Machine-learning estimates, not calculations

{"compound": "ZnSe", "system": "Au diffusing interstitially, q=+1", "method": "ML-predicted DFT-r2SCAN", "migration barrier [eV]": 0.45}
{"compound": "InGaZnO4", "space_group": "P2/m", "system": "Se on O's site next to a vacancy of In, an ordered alloy", "method": "estimated DFT-HSE06", "pair binding energy for (Se_O-V_In)[-1] formed from Se_O[0] + V_In[-1] (positive if bound) [eV]": 3.13}
{"compound": "2H-WS2", "space_group": "P6_3/mmc", "system": "defect pair of Re at the W position and Se at the S position (Re_W–Se_S)", "method": "surrogate DFT-HSE06", "remark": "shallow levels aren't counted", "ε(0/-1) − Ev [eV]": 1.5}
{"compound": "ferroelectric orthorhombic HfO2", "system": "defect pair of S at the O position and Ta at the Hf position (S_O–Ta_Hf)", "method": "ML-predicted DFT-HSE06", "pair binding energy for (S_O-Ta_Hf)[+5] formed from S_O[+4] + Ta_Hf[+1] (positive if bound) [eV]": -0.35}
{"compound": "cubic Y2O3", "space_group": "Ia-3", "system": "defect pair of Cu at the Y position and the Y vacancy (Cu_Y–V_Y)", "method": "ML-estimated DFT-HSE06", "pair binding energy for (Cu_Y-V_Y)[0] formed from Cu_Y[0] + V_Y[0] (positive if bound) [eV]": 1.58}
{"compound": "BeO", "space_group": "P63mc", "system": "Au migration by the interstitial mechanism, wurtzite, charge -1", "method": "estimated DFT-r2SCAN", "migration barrier [eV]": 1.15}
{"compound": "Si", "system": "defect pair of substitutional Ag and substitutional In (Ag_Si–In_Si)", "method": "estimated DFT-HSE06", "pair binding energy for neutral pair from neutral constituents (positive if bound) [eV]": 1.4}
{"compound": "3C-SiC", "system": "defect pair of B at the Si position and Hf at the Si position (B_Si–Hf_Si)", "method": "ML-predicted DFT-HSE06", "pair binding energy for neutral pair from neutral constituents (positive if bound) [eV]": 0.34}
{"compound": "wurtzite AlN", "space_group": "P63mc", "system": "Br on N's site next to Ta on Al's site", "method": "ML-DFT-HSE06", "remark": "shallow levels aren't counted", "ε(-1/-2) − Ev [eV]": 5.52}
{"compound": "GaN", "system": "defect pair of Cl at the N position and Fe at the Ga position (Cl_N–Fe_Ga)", "method": "ML-predicted DFT-HSE06", "pair binding energy for neutral pair from neutral constituents (positive if bound) [eV]": 1.81}
{"compound": "C", "space_group": "Fd-3m", "system": "In on C's site next to interstitial vanadium (V, which isn't a vacancy)", "method": "ML-predicted DFT-HSE06", "remark": "shallow levels aren't counted", "ε(0/-1) − Ev [eV]": 4.64}
{"compound": "quartz (SiO2)", "space_group": "P3_221", "system": "defect pair of P at the Si position and the Cu interstitial (P_Si–Cu_i)", "method": "estimated DFT-HSE06", "pair binding energy for (P_Si-Cu_i)[+3] formed from P_Si[+1] + Cu_i[+2] (positive if bound) [eV]": -2.03}
{"compound": "HfZrO4", "space_group": "Pc", "system": "defect pair of Mg at the Hf position and the Na interstitial (Mg_Hf–Na_i), chemically ordered alloy", "method": "surrogate DFT-HSE06", "remark": "shallow levels aren't counted", "ε(+1/-1) − Ev [eV]": 0.9}
{"compound": "zircon (ZrSiO4)", "system": "defect pair of Na at the Zr position and the Li interstitial (Na_Zr–Li_i)", "method": "ML-estimated DFT-HSE06", "pair binding energy for (Na_Zr-Li_i)[-2] formed from Na_Zr[-3] + Li_i[+1] (positive if bound) [eV]": 1.76}
{"compound": "Ge", "system": "defect pair of substitutional Sn and substitutional Ti (Sn_Ge–Ti_Ge)", "method": "estimated DFT-HSE06", "pair binding energy for EF = Ev + Eg/2 (positive if bound) [eV]": 0.03}
{"compound": "alpha-Al2O3", "system": "defect pair of C at the O position and Te at the O position (C_O–Te_O)", "method": "surrogate DFT-HSE06", "pair binding energy for (C_O-Te_O)[0] formed from C_O[0] + Te_O[0] (positive if bound) [eV]": 1.85}
{"compound": "bixbyite Sc₂O₃", "space_group": "Ia3̄, No. 206", "system": "diffusion of Sc-site Na via Sc vacancies, q=-5", "method": "estimated DFT-r2SCAN", "migration barrier [eV]": 2.34}
{"compound": "zinc-blende InP", "space_group": "F-43m", "system": "La on In's site next to interstitial Ni", "method": "ML-predicted DFT-HSE06", "remark": "shallow levels aren't counted", "ε(+1/0) − Ev [eV]": 0.42}
{"compound": "A-type La2O3", "system": "defect pair of Sc at the La position and Y at the La position (Sc_La–Y_La)", "method": "ML-DFT-HSE06", "pair binding energy for (Sc_La-Y_La)[-1] formed from Sc_La[-1] + Y_La[0] (positive if bound) [eV]": 0.11}
{"compound": "zinc-blende SiGe", "system": "defect pair of Ag at the Ge position and Au at the Ge position (Ag_Ge–Au_Ge), chemically ordered alloy", "method": "estimated DFT-HSE06", "remark": "shallow levels aren't counted", "ε(0/-1) − Ev [eV]": 0.4}
{"compound": "rhombohedral LaAlO3", "system": "Lu diffusing interstitially, q=+3", "method": "ML-estimated DFT-r2SCAN", "migration barrier [eV]": 1.99}
{"compound": "HfSiO4", "space_group": "I41/amd", "system": "In on Si's site next to Zr on Si's site", "method": "surrogate DFT-HSE06", "pair binding energy for neutral pair from neutral constituents (positive if bound) [eV]": 0.11}
{"compound": "MgO", "system": "defect pair of F at the O position and the Mg vacancy (F_O–V_Mg)", "method": "ML-estimated DFT-HSE06", "pair binding energy for neutral pair from neutral constituents (positive if bound) [eV]": 6.81}
{"compound": "2H-MoS2", "system": "defect pair of Nb at the Mo position and Re at the Mo position (Nb_Mo–Re_Mo)", "method": "ML-estimated DFT-HSE06", "pair binding energy for n-type limit, EF = Ec (positive if bound) [eV]": -0.07}
{"compound": "monoclinic ZrO2", "system": "defect pair of In at the Zr position and P at the O position (In_Zr–P_O)", "method": "ML-DFT-HSE06", "pair binding energy for (In_Zr-P_O)[+2] formed from In_Zr[-1] + P_O[+3] (positive if bound) [eV]": 1.44}
{"compound": "ZnTe", "space_group": "F-43m", "system": "F migration by the vacancy mechanism, zinc-blende, on Te's site, paired with a vacancy of Te, charge -1", "method": "estimated DFT-HSE06", "migration barrier [eV]": 2.11}
{"compound": "CdTe", "system": "defect pair of Br at the Te position and Nb at the Cd position (Br_Te–Nb_Cd)", "method": "ML-predicted DFT-HSE06", "remark": "shallow levels aren't counted", "Ec − ε(+1/0) [eV]": 0.07}
{"compound": "GaAs", "system": "defect pair of Be at the Ga position and C at the Ga position (Be_Ga–C_Ga)", "method": "ML-predicted DFT-HSE06", "pair binding energy for neutral pair from neutral constituents (positive if bound) [eV]": 1.53}
{"compound": "bixbyite In2O3", "system": "Ge diffusing interstitially, q=0", "method": "surrogate DFT-HSE06", "migration barrier [eV]": 1.17}
{"compound": "h-BN", "space_group": "P6_3/mmc", "system": "defect pair of Al at the B position and Re at the B position (Al_B–Re_B)", "method": "ML-estimated DFT-HSE06", "pair binding energy for p-type limit, EF = Ev (positive if bound) [eV]": 0.31}
{"compound": "β-Ga2O3", "space_group": "C2/m", "system": "Sr on Ga's site next to interstitial Co", "method": "surrogate DFT-HSE06", "pair binding energy for neutral pair from neutral constituents (positive if bound) [eV]": 3.83}
{"compound": "rutile GeO2", "system": "Pt diffusing interstitially, q=+2", "method": "estimated DFT-r2SCAN", "migration barrier [eV]": 1.21}